Learned estimates of DFT results for known or invented materials (not simulated directly).

[ML-r2SCAN+rVV10 with HSE06 band edges] monolayer antimonene on NbN(100) (remark: this method failed a lab check): n-type Schottky barrier = 0.53 eV
[ML-r²SCAN] Y3RhSi2 [Pnma], (100) surface: electron work function = 3.43 eV
[ML-r²SCAN] amorphous Cu-Hf-Ta-Bi alloy (29 at.% Hf, 22 at.% Ta and 12 at.% Bi, balance Cu) (remark: a learned potential made the glass; the modulus is about 15% above a fully relaxed glass's): E-modulus = 89 GPa
[ML-r2SCAN+D3] a-Se-As-S (31 at.% As and 11 at.% S, balance Se) (remark: a learned potential made the glass): formation energy = 0.00 eV atom⁻¹
[ML-r2SCAN+rVV10] amorphous aluminum magnesium niobium oxide (Mg/(Al+Mg+Nb) = 0.26, Nb/(Al+Mg+Nb) = 0.16) (remark: a learned potential made the glass): E-modulus = 130 GPa
[ML-r2SCAN+U] Ca2CoZrO6 [P3m1]: ΔE_f = -2.74 eV atom⁻¹
[ML-HSE06] amorphous Si75Al18Ta7 oxide (remark: a learned potential made the glass): estimated E_g (with band tails) = 5.42 eV
[ML-r²SCAN] Zr5Al3C2 [Pmma]: bare plasma frequency ω_pl = 2.63 eV